Properties predicted by machine learning for materials that may not exist (not simulated directly)

amorphous Hf0.76Ge0.19Sr0.05O1.95 by ML-r2SCAN+rVV10 (remark: a learned potential made the glass) => E_form -3.33 eV atom⁻¹
amorphous Ba0.51Ta0.49O1.735 by ML-r2SCAN+rVV10 (remark: a learned potential made the glass) => E_form -3.22 eV atom⁻¹
amorphous Si50Zn32Ca18 oxide by ML-r2SCAN+rVV10 (remark: a learned potential made the glass) => E_form -2.70 eV atom⁻¹
amorphous Ge0.09Te0.39Se0.52 by ML-r2SCAN+rVV10 (remark: a learned potential made the glass) => E_form 0.01 eV atom⁻¹